Machine-learning estimates, not calculations

With estimated r2SCAN+rVV10, we obtain for TiIr₃(110) [Pm-3m]/WB₂(0001) [P6₃/mmc] a W_sep of 6.2 J/m^2.
With estimated r2SCAN+rVV10, we obtain for Cr₃C(011) [Pnma]/LuRh₂(100) [Fd-3m] a W_sep of 4.3 J/m^2.
With estimated r2SCAN+rVV10, we obtain for R-3m YOF(01-12) on R-3m Th3N4(0001) a W_sep of 2 J/m^2.
With estimated r2SCAN+rVV10, we obtain for Hf(0001) [P6₃/mmc]/Ti(10-10) [P6₃/mmc] a W_sep of 4 J/m^2.
Calculations on Al₂O₃(100) [C2/m]/LiCl(100) [Fm-3m] with estimated r2SCAN+rVV10 yield a W_sep of 0.3 J/m^2.
Calculations on Ir(110) [Fm-3m]/TaRu(101) [P4/mmm] with estimated r2SCAN+rVV10 yield a W_sep of 5.9 J/m^2.
Calculations on CoSi(110) [P2₁3]/CuGaSe₂(110) [I-42d] with estimated r2SCAN+rVV10 (remark: this method failed a lab check: work of separation) yield a W_sep of 1.2 J/m^2.
With estimated r2SCAN+rVV10, we obtain for TaAs₂(20-1) [C2/m]/V₃S(110) [I-42m] a W_sep of 2.7 J/m^2.